{"formula": "amorphous As32Nb18Si3Te47", "xc": "ML-r²SCAN+rVV10", "remark": "a learned potential made the glass", "material density [g cm⁻³]": 5.33}
{"formula": "Al alloyed with Be (T = 650 K)", "xc": "ML-r2SCAN", "grain boundary segregation free energy [eV]": -0.37}
{"formula": "Tl3UGe2Te6", "sg": "C2/m", "xc": "ML-HSE06+D3", "predicted band-gap energy [eV]": 0.85}
{"formula": "Ni3N", "sg": "#221", "case": "interstitial nickel diffusion, ion charge: 1, path: the easiest", "xc": "ML-HSE06 on a learned potential's paths", "diffusion barrier [eV]": 0.77}
{"formula": "a-Mo72Ta11B17", "xc": "ML-r2SCAN", "remark": "a learned potential made the glass", "material density [g cm⁻³]": 10.30}
{"formula": "amorphous Si48Y47Al5 oxynitride with 25% N", "xc": "ML-r²SCAN+rVV10", "remark": "a learned potential made the glass", "formation energy E_f [eV atom⁻¹]": -2.92}
{"formula": "amorphous Si56Ta44 oxynitride with 37% N", "xc": "ML-r2SCAN", "remark": "a learned potential made the glass", "energy of formation [eV atom⁻¹]": -2.12}
{"formula": "CaLa8Sc7S18O6", "sg": "C2/m", "xc": "ML-HSE06", "predicted band-gap energy [eV]": 0.00}